{"formula": "AuCu/3C-SiC (110) stack", "xc": "ML-r2SCAN with HSE06 band edges", "remark": "this method failed a lab check", "ΦBn [eV]": 0.55}
{"formula": "ScCu/Ge (111) stack", "xc": "ML-r2SCAN with HSE06 band edges", "remark": "this method failed a lab check", "ΦBn [eV]": 0.29}
{"formula": "RuGa/Si (111) stack, with segregated Cl", "xc": "ML-r2SCAN with HSE06 band edges", "remark": "this method failed a lab check", "ΦBn [eV]": 0.57}
{"formula": "TaV2/ZnO (000-1) stack", "xc": "ML-r2SCAN with HSE06 band edges", "remark": "this method failed a lab check", "ΦBn [eV]": 0.18}
{"formula": "ZrW2/β-Ga2O3 (001) stack", "xc": "ML-r2SCAN with HSE06 band edges", "remark": "this method failed a lab check", "ΦBn [eV]": 0.05}
{"formula": "ZrW2/3C-SiC (001) stack", "xc": "ML-r2SCAN with HSE06 band edges", "remark": "this method failed a lab check", "ΦBn [eV]": 0.43}
{"formula": "YGa2/CdSe (0001) stack", "xc": "ML-r2SCAN with HSE06 band edges", "remark": "this method failed a lab check", "ΦBn [eV]": -0.59}
{"formula": "SrVO3/Ga2AsSb (110) stack", "xc": "ML-r2SCAN with HSE06 band edges", "remark": "this method failed a lab check", "ΦBn [eV]": 0.20}
{"formula": "CoGa3 on InAlP2(001)", "xc": "ML-r2SCAN with HSE06 band edges", "remark": "this method failed a lab check", "ΦBn [eV]": 1.06}
{"formula": "PdSn4 on AlGaN2(10-10)", "xc": "ML-r2SCAN with HSE06 band edges", "remark": "this method failed a lab check", "ΦBn [eV]": 1.90}
{"formula": "YIr/ZnO (0001) stack", "xc": "ML-r2SCAN with HSE06 band edges", "remark": "this method failed a lab check", "ΦBn [eV]": -0.54}
{"formula": "Zr3Au/ZnS (110) stack", "xc": "ML-r2SCAN with HSE06 band edges", "remark": "this method failed a lab check", "ΦBn [eV]": 0.97}
{"formula": "PdSb2/Ge (001) stack", "xc": "ML-r2SCAN with HSE06 band edges", "remark": "this method failed a lab check", "ΦBn [eV]": 0.69}
{"formula": "W5Si3/4H-SiC (0001) stack", "xc": "ML-r2SCAN with HSE06 band edges", "remark": "this method failed a lab check", "ΦBn [eV]": 1.42}
{"formula": "LaPb3 on β-Ga2O3(100)", "xc": "ML-r2SCAN with HSE06 band edges", "remark": "this method failed a lab check", "ΦBn [eV]": 0.20}
{"formula": "HfAl3/InP (110) stack", "xc": "ML-r2SCAN with HSE06 band edges", "remark": "this method failed a lab check", "ΦBn [eV]": 0.24}
{"formula": "FeGe/c-BN (001) stack", "xc": "ML-r2SCAN with HSE06 band edges", "remark": "this method failed a lab check", "ΦBn [eV]": 3.19}
{"formula": "Ta2Si/ZnO (0001) stack", "xc": "ML-r2SCAN with HSE06 band edges", "remark": "this method failed a lab check", "ΦBn [eV]": -0.77}
{"formula": "Ir2Si on ZnO(000-1)", "xc": "ML-r2SCAN with HSE06 band edges", "remark": "this method failed a lab check", "ΦBn [eV]": 0.11}
{"formula": "Ag3Sb/InP (110) stack", "xc": "ML-r2SCAN with HSE06 band edges", "remark": "this method failed a lab check", "ΦBn [eV]": 0.49}
{"formula": "Hf5Si3 on AlN(0001)", "xc": "ML-r2SCAN with HSE06 band edges", "remark": "this method failed a lab check", "ΦBn [eV]": 2.03}
{"formula": "Zr3Ga2/GaN (10-10) stack", "xc": "ML-r2SCAN with HSE06 band edges", "remark": "this method failed a lab check", "ΦBn [eV]": 0.76}
{"formula": "NbN on Ge(110)", "xc": "ML-r2SCAN with HSE06 band edges", "remark": "this method failed a lab check", "ΦBn [eV]": 0.67}
{"formula": "V3Rh/InAlAs2 (001) stack", "xc": "ML-r2SCAN with HSE06 band edges", "remark": "this method failed a lab check", "ΦBn [eV]": 0.64}
{"formula": "MnCoSi/Si (111) stack", "xc": "ML-r2SCAN with HSE06 band edges", "remark": "this method failed a lab check", "ΦBn [eV]": 0.42}
{"formula": "C49-PtSi2/diamond (001) stack", "xc": "ML-r2SCAN with HSE06 band edges", "remark": "this method failed a lab check", "ΦBn [eV]": 4.63}
{"formula": "ZrOs2/O-terminated diamond (110) stack", "xc": "ML-r2SCAN with HSE06 band edges", "remark": "this method failed a lab check", "ΦBn [eV]": 3.49}
{"formula": "Ni2In/c-BN (001) stack", "xc": "ML-r2SCAN with HSE06 band edges", "remark": "this method failed a lab check", "ΦBn [eV]": 3.43}
{"formula": "Pd5B2/diamond (001) stack", "xc": "ML-r2SCAN with HSE06 band edges", "remark": "this method failed a lab check", "ΦBn [eV]": 4.42}
{"formula": "LaCu2/3C-SiC (001) stack", "xc": "ML-r2SCAN with HSE06 band edges", "remark": "this method failed a lab check", "ΦBn [eV]": 0.50}
{"formula": "Sc5Si3/Si (110) stack, with segregated La", "xc": "ML-r2SCAN with HSE06 band edges", "remark": "this method failed a lab check", "ΦBn [eV]": 0.24}
{"formula": "NbIr/GaP (110) stack", "xc": "ML-r2SCAN with HSE06 band edges", "remark": "this method failed a lab check", "ΦBn [eV]": 1.12}